Compound, Space group, System, Functional, Remark, Result
Na3GdI3Br3, #146, -, ML-r²SCAN+rVV10, -, shear modulus 7.2 GPa
NaErGeO4, #11, temperature: 300, ML-r²SCAN, -, mean lattice thermal conductivity with one isotope of each element at 300 K by the Boltzmann equation in r2SCAN 3.4 W/(m K)
Ta3Ga6Co2Pt, #11, -, ML-r²SCAN, -, resistivity at 300 K 58 μΩ cm
Ga2GeO5, #2, -, ML-r²SCAN, -, predicted band gap 3.38 eV
NaLi3TiTeSe3, #4, substitutional Ga on the Te site (Ga_Te), ML-r²SCAN+rVV10 with HSE06 band edges, further charges may be stable, transition level above valence band (0/-1) 1.96 eV
ErGe2Al, P63/mmc, -, ML-r²SCAN, 4f levels left out, predicted band gap 0.00 eV
Zn4GaAl5Se12, P1, -, ML-r²SCAN+rVV10, -, predicted band gap 2.56 eV
Fr2HgO2, P42/mnm, -, ML-r²SCAN, -, predicted band gap 2.08 eV
(100)-oriented Cu2TiS3 surface, #12, from the bulk band edges, ML-r²SCAN, -, ionization potential 4.96 eV
amorphous Sb19Te81, -, -, ML-HSE06, a learned potential made the glass, predicted gap without tail states 1.06 eV
(10-1)-oriented Ba4Ge5Si2 surface, #10, -, ML-r²SCAN, -, work function 2.76 eV
LaScSb, #62, -, ML-r²SCAN, -, shear modulus 34.5 GPa
V6CrGe, Cmmm, -, ML-r²SCAN, -, bulk modulus 172 GPa
(2-1-13)-oriented B4PbGe6P6 surface, #148, -, ML-GGA-PBEsol, -, work function 4.75 eV
fluorite-structured thorium dioxide (111)–gold(001) interface, -, -, ML-r²SCAN+rVV10 with HSE06 band edges, -, electron barrier 3.19 eV
Zr3Si6Mg2, #229, -, ML-r²SCAN, -, bulk modulus 106 GPa